Neural-network predictions for real and hypothetical materials (not calculations).

[ML-r2SCAN meta-GGA] Cu3ZnNb4O14 (space group P1): me* = 6.8 m_e
[ML-r2SCAN meta-GGA] Rb3NaOs2O8 (space group P-3m1): me* = 9.8 m_e
[ML-r2SCAN+rVV10] Na2PbCl4 (space group P4/mmm): me* = 0.58 m_e
[ML-r2SCAN meta-GGA] ScTh2PN2S (space group R3m): me* = 0.67 m_e
[ML-r2SCAN+rVV10] CaMgAsI (space group R-3m): me* = 0.49 m_e
[ML-HSE06 with spin-orbit coupling where it matters, over all directions] BaLaAuTe3 (space group Pnma): me* = 0.66 m_e
[ML-r2SCAN meta-GGA] NaP3H2 (space group Cc): me* = 0.70 m_e
[ML-r2SCAN+rVV10] WMoAsSe3 (space group P3m1): me* = 0.57 m_e
[ML-r2SCAN+rVV10] Y2ZrS5 (space group Cmcm): me* = 1.06 m_e
[ML-r2SCAN+rVV10] Cs4Mg2Cd5P6 (space group P2_1/c): me* = 0.217 m_e
[ML-r2SCAN+rVV10] AlSCl (space group Pca21): me* = 0.61 m_e
[ML-r2SCAN+rVV10] C2H5BrO6PbSe (space group P2_1/c): me* = 2.59 m_e
[ML-r2SCAN+U] MnTaMoO6 (space group P42nm): me* = 2.9 m_e
[ML-r2SCAN+rVV10] RbLiIn2Br6 (space group R3): me* = 0.77 m_e
[ML-r2SCAN+rVV10] N4H6O3S2 (space group P2_1/c): me* = 1.35 m_e
[ML-r2SCAN+U] K4RbNaMn2F16 (space group P2_1): me* = 20.5 m_e
[ML-r2SCAN+rVV10] C5H8ClN5S6 (space group P-1): me* = 4.0 m_e
[ML-r2SCAN meta-GGA] SrHfSi2O7 (space group P21/c): me* = 0.55 m_e
[ML-r2SCAN meta-GGA] Ra2SrCu2HgO6 (space group P4/mmm): me* = 0.87 m_e
[ML-r2SCAN meta-GGA] Ga2Ge2S7 (space group Cmc21): me* = 0.49 m_e
[ML-r2SCAN+rVV10] Cs3MgCuSb2 (space group Cmcm): me* = 0.43 m_e
[ML-r2SCAN meta-GGA] YTaO4 (space group P21/c): me* = 1.07 m_e
[ML-r2SCAN+rVV10] C27H20Br2O3 (space group P1): me* = 8.8 m_e
[ML-r2SCAN+rVV10] Cs2Mg3BeCl10 (space group R3): me* = 0.42 m_e
[ML-r2SCAN meta-GGA] TlH5V2O8 (space group C2/c): me* = 6.3 m_e
[ML-r2SCAN+rVV10] C12H16N2O12 (space group P-1): me* = 6.1 m_e
[ML-r2SCAN+U] Mn6Cr5Te4P3O36 (space group P31m): me* = 2.8 m_e
[ML-r2SCAN meta-GGA] Sc2InPuO8 (space group Cmmm): me* = 12.4 m_e
[ML-r2SCAN+U+rVV10] Cs2MoBr4F2 (space group P-4m2): me* = 15.8 m_e
[ML-r2SCAN+rVV10] C9H18N4O6 (space group P1): me* = 8.4 m_e
[ML-r2SCAN+rVV10] LiPbBr2Cl (space group Cmcm): me* = 0.62 m_e
[ML-r2SCAN meta-GGA] Sr3Ca9N8 (space group Cmcm): me* = 0.32 m_e